ML estimates (not first-principles results):

Calculations on La5Mg4Ga5Ag in P-1 with ML-r2SCAN meta-GGA yield a predicted band gap Eg of 0.00 eV.

Calculations on Rh(001) on ZnO(10−10) (wurtzite structure) with ML-r2SCAN+rVV10 with HSE06 band edges yield an n-type SBH of 0.44 eV.

With ML-HSE06 hybrid DFT, we obtain for BiP2O7 in P21/c a predicted band gap Eg of 0.32 eV.

Calculations on Li4ZnAlAs3 in P1 with ML-HSE06 hybrid DFT yield a predicted band gap Eg of 1.85 eV.

Calculations on the (10-10) surface of SrLa2Al2TiO9 in P3c1 with ML-r2SCAN meta-GGA yield a valence band maximum below the vacuum level of 5.74 eV.

With ML-r2SCAN+rVV10, we obtain for R-3c Al2O3(01-12) on Fmmm Rb2P3(011) (remark: this method failed a lab check) a work of separation of 0.48 J/m2.

With ML-r2SCAN meta-GGA, we obtain for Sc11Ni4La9 in Cmmm a free-carrier plasma frequency of 1.88 eV.

Calculations on a BaSr3Ca2H2O12(1 -1 0) slab in P-1 with ML-r2SCAN meta-GGA yield a surface formation energy of 0.61 J/m2.

Calculations on substitutional Li on the Zn site in zinc(II) carbonate in R-3c with ML-r2SCAN with HSE06 band edges (remark: further charges may be stable) yield an ε(−1/0) − Ev of 1.06 eV.

With ML-r2SCAN+rVV10, we obtain for monolayer SnSe2 contacted by Pt (111) an unrelaxed work of separation W_sep of 1.90 J/m2.

With ML-r2SCAN meta-GGA, we obtain for a-SiO2/AcO_x/a-HfO2 (remark: a learned potential made the glass; this method failed a lab check; the HfO2 is largely crystalline) a Vt shift of -0.599 V.

With ML-r2SCAN+rVV10, we obtain for C5H5ClCuN3Ru2 in P21/c a mh of 6.7 m0.

Calculations on Fm-3m SrF2 (110) on a P42/mnm MgF2 (110) substrate with ML-r2SCAN+rVV10 (remark: this method failed a lab check) yield a work of separation of 0.66 J/m2.

With ML-rev-vdW-DF2, we obtain for Sn(SbH3)BrCl in Cm a predicted band gap Eg of 1.60 eV.

With ML-r2SCAN+U, we obtain for Ga7Ti8AsF48 in P-1 a modulus of rigidity of 31.5 GPa.

With ML-r2SCAN+rVV10, we obtain for non-crystalline Si14.2Y13.5Lu11.9O48.3N12.1 (remark: a learned potential made the glass) a Young's modulus E of 111 GPa.

Calculations on ZnNiO3 in Pnma with ML-HSE06 hybrid DFT yield a predicted band gap Eg of 1.35 eV.

With ML-r2SCAN+rVV10, we obtain for Pnma Sb2Se3 (101) on a Pmc21 ScAlN2 (100) [wurtzite (11-20)] substrate (remark: this method failed a lab check) a work of separation of 1.00 J/m2.

With ML-r2SCAN+rVV10, we obtain for amorphous Zr45Fe43Ti12 oxide (remark: a learned potential made the glass) a formation energy per atom (E_form) of -3.07 eV/atom.

Calculations on the P6/mmm TaB2 (10-12)/I-42d ZnGeAs2 (101) interface with ML-r2SCAN+rVV10 with HSE06 band edges (remark: this method failed a lab check) yield an n-type SBH of 0.74 eV.

Calculations on Sc3PdS2 in P4/mmm with ML-r2SCAN meta-GGA yield a free-carrier plasma frequency of 4.02 eV.

Calculations on Y2Ni2Al in Cmmm with ML-r2SCAN meta-GGA yield a resistivity ρ at 300 K of 20.2 micro-ohm cm.

Calculations on the F-43m LiZnP (110)/C2/c CaAl4O7 (100) heterojunction with ML-r2SCAN+rVV10 with HSE06 band edges yield a valence-band offset (LiZnP minus CaAl4O7) of 3.70 eV.

Calculations on the (110) surface of MgSe in F-43m with ML-r2SCAN meta-GGA yield a valence band maximum below the vacuum level of 6.48 eV.

Calculations on La3Rh4Cu2 in C2/m with ML-r2SCAN meta-GGA yield a modulus of rigidity of 23.6 GPa.

With ML-r2SCAN meta-GGA, we obtain for an amorphous SiO2/HfO2 stack with an oxide layer whose cations are 75% zirconium and 25% tantalum (remark: a learned potential made the glass; this method failed a lab check; the HfO2 is largely crystalline) a Vt shift of -0.100 V.

Calculations on a film of Ti2Pd on GaSb (110) with ML-r2SCAN meta-GGA yield an interfacial energy per unit area (γ_int) of 0.35 J/m2.

Calculations on the In0.3125Ga0.6875As0.4375P0.5625/AlAs heterojunction, strained to GaAs (001) with ML-HSE06 + spin-orbit coupling (remark: this method failed a lab check) yield a conduction-band offset (AlAs minus In0.3125Ga0.6875As0.4375P0.5625) of 0.08 eV.

Calculations on Ba3RaP8F48 in P-6m2 with ML-r2SCAN+rVV10 yield a modulus of rigidity of 8.0 GPa.

With ML-r2SCAN meta-GGA, we obtain for TaSi in P63/m an average LTC at 300 K excluding isotope scattering, from r2SCAN Boltzmann transport calculations of 16.6 W m⁻¹ K⁻¹.

With ML-r2SCAN meta-GGA, we obtain for a Co3AlB(1 1 0) slab in Pm-3m an electron work function of 4.45 eV.

Calculations on the InGaP (In content 50%)/In0.0625Al0.1875Ga0.75As0.625P0.375 heterojunction, strained to AlAs (001) with ML-HSE06 + spin-orbit coupling (remark: this method failed a lab check) yield a valence-band offset (In0.5Ga0.5P minus In0.0625Al0.1875Ga0.75As0.625P0.375) of -0.25 eV.